GaAlSeS in R3m, no. 160 by ML-r2SCAN and r2SCAN+rVV10 → electronic permittivity 6.05
ZrVI6 in P-31m, no. 162 by ML-r2SCAN+rVV10 and HSE06 → electronic permittivity 4.98
Na2HfF6 in C2/c, no. 15 by ML-r²SCAN → electronic permittivity by r2SCAN 2.22
Fr3Te2Pd3I6Br8 in P-1, no. 2 by ML-r²SCAN → electronic permittivity by r2SCAN 6.46
MnGa2SeS3 in P1 by ML-HSE06 → electronic permittivity 5.40
CaMnZr2O6 in C2/c by ML-r2SCAN+U and HSE06 → electronic permittivity 3.80
AgMg6AlPb8(BO3)16 in R-3 by ML-r²SCAN → electronic permittivity by r2SCAN 4.01
Sr4Li2O7 in P2_1/c, no. 14 by ML-HSE06 → electronic permittivity 3.12
HfV2SnB4O14 in Cc, no. 9 by ML-HSE06 → electronic permittivity 4.09
Sr2WSn2O8 in C2/m, no. 12 by ML-r2SCAN+U and HSE06 → electronic permittivity 4.06
KCrSnSe3S in P4_2/m, no. 84 by ML-r²SCAN → electronic permittivity by r2SCAN 6.44
H33C26SN3O4 in P-1, no. 2 by ML-r²SCAN → electronic permittivity by r2SCAN 2.79
TlAcS2 in R-3m, no. 166 by ML-HSE06 → electronic permittivity 5.84
CaMgGaTaO6 in Pc by ML-HSE06 → electronic permittivity 3.90
Sr2MnTaO6 in Cm by ML-HSE06 → electronic permittivity 4.45
CuC5O3NH4S in C2, no. 5 by ML-HSE06 → electronic permittivity 3.20
Cu3ZrO4 in C2/m by ML-HSE06 → electronic permittivity 4.87
Hg2GdAgS4 in P2/m by ML-HSE06 → electronic permittivity 6.48
Zr3Mo8SiO32 in C2, no. 5 by ML-r²SCAN → electronic permittivity 3.99
BiCrCl6 in I4/mmm, no. 139 by ML-HSE06 → electronic permittivity 3.82
Cs2CdSF2 in Pnma by ML-r²SCAN → electronic permittivity by r2SCAN 3.08
BaCa2Al2N4 in Pnna by ML-r²SCAN → electronic permittivity by r2SCAN 5.36
RaSr2Ca3Cr6Se24 in P2_1/c, no. 14 by ML-r²SCAN → electronic permittivity 8.5
SrBaSbF in P4/nmm, no. 129 by ML-HSE06 → electronic permittivity 6.37